Machine-learning estimates for materials that may not exist (not first-principles results).

rhombohedral RbErS2(0001)/rhombohedral Bi(0001) junction by ML-r2SCAN+rVV10 (remark: this method failed a lab check) => work of separation 0.23 J/m²
β-Al0.5In0.25Ga1.25O3/β-Al1.25Ga0.75O3 heterojunction, strained to β-Al0.5Ga1.5O3 (001) by an ML model of a dielectric-dependent hybrid + spin-orbit coupling (remark: this method failed a lab check) => electron barrier from the first layer into the second 0.97 eV
Bi2Fe2Y (I4/mmm) by ML-DFT-r2SCAN => phonon-limited resistivity at 300 K 78 μΩ cm
CuCdCrSe3 (P4_2/mnm), N replacing Se by ML-r2SCAN+rVV10 with HSE06 band edges (remark: further charges may be stable) => transition level above valence band (0/-1) 0.07 eV
Fm-3m Pt(100) on I4/mmm HfH2(101) by ML-r2SCAN+rVV10 (remark: this method failed a lab check) => work of separation 4.65 J/m²
ZrScCS (P3) by ML-DFT-PBEsol => phonon-limited resistivity at 300 K 24.9 μΩ cm
In73Al12B7Zr8 metallic glass by ML-DFT-r2SCAN (remark: a learned potential made the glass) => density 6.33 g/cm³
Sr2ZnSi (Amm2), neutral Si vacancy, Si-rich by ML-DFT-r2SCAN => formation energy 1.84 eV
SrHf0.25Ti0.75O3/Ba0.5Ca0.5Zr0.25Hf0.75O3 on K0.5Ag0.5NbO3(001) by an ML model of a dielectric-dependent hybrid + spin-orbit coupling (remark: this method failed a lab check) => electron barrier from the first layer into the second 1.74 eV
Ti8Tl8Ac8Sr7BaO48 (F-43m) by ML-PBE0 => electronic permittivity 4.65
Ni2CsSi2 (Fmmm) by ML-DFT-r2SCAN => bulk modulus 37.2 GPa
K on InAlP2(001) by ML-DFT-r2SCAN => interface energy -0.10 J/m²
OsNbAs (F-43m) by ML-DFT-r2SCAN => shear modulus 79 GPa
AgScTeSe (Cmm2), at a temperature of 300 K by ML-r2SCAN+rVV10 => isotopically pure lattice thermal conductivity 1.01 W/(m K)
Hg4Mg2Te3S3 (11-2) (Cm) by ML-r2SCAN+rVV10 => surface energy 0.37 J/m²
SrZrO3/NaTa0.5Sb0.5O3 heterojunction, strained to Sr0.5Pb0.5Hf0.75Ge0.25O3 (001) by an ML model of a dielectric-dependent hybrid + spin-orbit coupling (remark: this method failed a lab check) => electron barrier from the first layer into the second -1.23 eV